All results below come from a machine-learned surrogate that estimates what the named method would give; none is a calculation or measurement. Some random noise has been added.

Modelling a vacant site bordered by two Se and two Te in substitutional positions in diamond cubic silicon with ML-HSE06, one finds that the total neutral-cluster binding energy is 11.16 eV.
The ML-HSE06 data give the binding energy (positive if they attract) (between neutral defects) for the (Se_Si–Pt_i) defect complex in zinc-blende SiGe (F-43m, cubic, an ordered alloy) as about 0.9 eV.
Estimated interstitial detachment energy (cost of moving the added interstitial far from the cluster, all species neutral) for a single Cr interstitial added to a single Te3V defect in Si (silicon) (ML-HSE06): about 1.2 eV.
Method: ML-HSE06; property: total binding energy; structure: a vacancy decorated with one N and three Sn on adjacent substitutional sites in α-Ge (remark: all defects neutral); value: 3.28 eV.
The ML-HSE06 data give the binding energy (positive if they attract) (between neutral defects) for B on Si's site next to Hf on Ge's site in zinc-blende SiGe (F-43m, an ordered alloy) as about 0.7 eV.
The ML-HSE06 data give the binding energy (positive if they attract) (between neutral defects) for the La_Si-Ta_Si associate in Si-I as 4.34 eV.
This section concerns the Re–Y complex (ReGe–YGe) in zinc-blende Si0.5Ge0.5 (ordered mixed crystal), whose complex binding energy for neutral defects (positive means attraction) in ML-HSE06 is 1.11 eV.
ML-HSE06 total complex binding energy (summed formation energies of the neutral constituents minus that of the neutral cluster) for a vacancy whose nearest neighbours include two C and two In in Si-I: about 3.51 eV.
This section concerns a defect pair of an interstitial Ti atom and a Sr substitutional (Ti_i–Sr_Si) in diamond cubic Si, whose E_bind (neutral pair from neutral constituents, positive = bound) in ML-HSE06 is 3.2 eV.
Estimated interstitial trapping energy for the dopant-decorated vacancy Al2V in diamond-cubic Ge (Fd-3m, No. 227) with an extra Zr atom between lattice sites attached (remark: all defects neutral) (ML-HSE06): 2.70 eV.
For a system consisting of a complex of an interstitial vanadium atom and a substitutional Ti dopant in diamond cubic silicon (No. 227), the ML-HSE06 binding energy for neutral pair from neutral constituents (positive means attraction) is 1.6 eV.
For the association energy (neutral pair from neutral constituents, energy released on pairing) of the tin–zinc complex (Sn_Ge–Zn_Si) in zinc blende Si0.5Ge0.5 (ordered mixed crystal), ML-HSE06 yields 0.1 eV.
For Na at an interstitial site bound to the InV complex in diamond cubic silicon (Fd-3m, cubic), ML-HSE06 gives the interstitial detachment energy (cost of moving the added interstitial far from the cluster, all species neutral) as 1.41 eV.
Our ML-HSE06 estimate of the binding energy (positive if they attract) (between neutral defects) for substitutional hafnium on the germanium site paired with substitutional palladium on the silicon site in zinc-blende SiGe (ordered arrangement of the alloy atoms) is 1.80 eV.
For a strontium–chromium defect pair (Sr_Ge–Cr_i) in diamond-cubic germanium (Fd-3m), ML-HSE06 gives the binding energy (positive if they attract) (between neutral defects) as 2.33 eV.
[ML-HSE06] The association energy (> 0 is attractive) for neutral pair from neutral constituents for a substitutional hafnium dopant next to a substitutional sodium dopant in silicon is 2.3 eV.
The ML-HSE06 result for the binding energy (positive means attraction) for neutral defects of an interstitial copper atom neighboring a substitutional molybdenum dopant in germanium (Ge) is 2.3 eV.
